Machine-learning estimates, not calculations

Calculations on tetragonal V8N(100) on an orthorhombic RuAs2(101) substrate with surrogate r2SCAN+rVV10 (remark: this method failed a lab check: work of separation) yield a W_sep of 4.33 J m-2. With surrogate r2SCAN+rVV10, we obtain for cubic Nb3Sn(110) on a t-ZrO2(100) substrate (remark: this method failed a lab check: work of separation) a W_sep of 2.46 J m-2. Calculations on hexagonal LaCu2(10-11) on an orthorhombic Cu3Ge(001) substrate with surrogate r2SCAN+rVV10 yield a W_sep of 2.49 J m-2. Calculations on tetragonal Pd4Se(001) on a cubic Fe(110) substrate with surrogate r2SCAN+rVV10 yield a W_sep of 3.54 J m-2. With surrogate r2SCAN+rVV10, we obtain for Pm-3m TbHg(111) on Pm-3m Ti3AlC(111) a W_sep of 3.04 J m-2. With surrogate r2SCAN+rVV10, we obtain for orthorhombic RuB2(110) on a cubic CaSe(100) substrate (remark: this method failed a lab check: work of separation) a W_sep of 0.94 J m-2. With surrogate r2SCAN+rVV10, we obtain for Ni(111) on LaAlO3(11−20) (rhombohedral perovskite structure) (remark: this method failed a lab check: a work of adhesion's change between two substrates) a W_sep of 1.45 J m-2. With surrogate r2SCAN+rVV10, we obtain for tetragonal CoSn2(101) on a cubic LuMg(110) substrate a W_sep of 2.32 J m-2. With surrogate r2SCAN+rVV10, we obtain for P63/mmc Ti(0001) on Fm-3m KCl(110) (remark: this method failed a lab check: work of separation) a W_sep of 0.61 J m-2. Calculations on Fm-3m Au(110) on R-3m Ba3Nb2O8(01-12) with surrogate r2SCAN+rVV10 (remark: this method failed a lab check: work of separation) yield a W_sep of 0.66 J m-2. Calculations on Pm-3m ThRh3(110) on P-62m SrP(10-10) with surrogate r2SCAN+rVV10 (remark: this method failed a lab check: work of separation) yield a W_sep of 2.75 J m-2. Calculations on monoclinic ScNbO4(010) on an orthorhombic BeSiN2(010) substrate with surrogate r2SCAN+rVV10 yield a W_sep of 2.66 J m-2. With surrogate r2SCAN+rVV10, we obtain for tetragonal TiSb2(101) on a body-centered cubic Mo(100) substrate a W_sep of 3.59 J m-2. With surrogate r2SCAN+rVV10, we obtain for P63/mmc AuSn(0001) on P6/mmm NbB2(10-11) a W_sep of 2.01 J m-2. With surrogate r2SCAN+rVV10, we obtain for tetragonal TaO2(100) on an orthorhombic IrGe(011) substrate a W_sep of 0.76 J m-2. With surrogate r2SCAN+rVV10, we obtain for P6/mmm VB2(10-12) on P3121 BaZnO2(01-12) (remark: this method failed a lab check: work of separation) a W_sep of 2.17 J m-2.